The following values are all machine-learning estimates of the named functional's results, rather than calculations or measurements. Some random noise has been added.

Note that the ML-r2SCAN segregation energy per atom (most stable interface position minus a position inside the semiconductor) for Sc at an interstitial site sitting between the LaB6 film and the Si(111) surface (remark: an idealized interface) is -1.88 eV.
Next is Sn(100) on CeO2(111) (fluorite structure) with a sheet density of 9.6e14 Cl atoms per cm² where the two meet (remark: not checked against measurements), where ML-r2SCAN puts the separation energy per unit area (after relaxation, impurity kept on the side that minimizes the energy) at about 0.4 J/m2.
For a substitutional Al atom at the boundary between SiGe(001) and a film of Ni3Ge (Cu3Au type) (remark: an idealized interface), the bulk-to-interface segregation energy expected from ML-r2SCAN is -0.7 eV.
For Sn occupying one Ce site next to the F interstitial in fluorite CeO2, the ML-HSE06 pair binding energy (neutral charge states, negative if unbound) is 2.8 eV.
The ML-r2SCAN value of the interfacial work of separation (both surfaces relaxed, impurity retained by the one that binds it more strongly) for the K(110)/TaN(110) (rock salt structure) junction incorporating an amount of F equivalent to 2.00 ML (remark: not checked against measurements) is about 0.9 J/m².
For a system consisting of N at an interstitial site next to an extra Zr atom between lattice sites in CdTe (F-43m) (remark: all defects neutral), the ML-HSE06 defect-defect binding energy is 4.1 eV.
The ML-HSE06 data give the pair binding strength (energy by which the neutral pair lies below its separate neutral constituents) for a single P atom replacing Hf next to the Na interstitial in HfO2 (Pca21) as 2.3 eV.
With ML-HSE06, the binding energy (cost of moving the two defects far apart, all species neutral) for substitutional Pt on the Sn site with Al occupying one Sn site as its nearest neighbour in rutile SnO2 is 0.3 eV.
